Within ML-hybrid DFT (HSE06), C8Rb8Pd3I3N6S [P1] is found to have a predicted E_g of 1.2 eV.
Within ML-DFT (r2SCAN), holmium aluminate (001) [P4_2/nmc] is found to have a surface formation energy of 1.9 J/m^2.
Cu3Ga2 (103) [P4mm] was studied in ML-DFT (r2SCAN), where its surface formation energy equals 1.0 J/m^2.
Within ML-r²SCAN+U, MnV4Cr2NiO16 [P2_1] is found to have a CBM effective mass of 12 mₑ.
the ZnSTe (Te content 56.25%)/Zn0.9375Mg0.0625S0.75Te0.25 heterojunction, pseudomorphic on AlAs0.5625P0.4375(001) was studied in ML-HSE06+SOC (remark: this method failed a lab check), where its conduction band offset E_c(second layer) − E_c(first layer) equals -0.3 eV.
Within ML-r²SCAN with HSE06 band edges, interstitial Si in LaYSi2O7 [P1] (in the growth that favours it most) (remark: further charges may be stable) is found to have a formation energy with the Fermi level at midgap of 2.7 eV.
A Cu interstitial (Cu(i)) in CsNbB2Se6 [Pmn2_1] was studied in ML-r²SCAN with HSE06 band edges (remark: further charges may be stable), where its transition level ε(+1/0) measured from the VBM equals 1.3 eV.
AgAlSb4Se8 [F-43m] was studied in ML-DFT (r2SCAN) (remark: without LO-TO splitting), where its top zone-centre optical mode equals 300 cm⁻¹.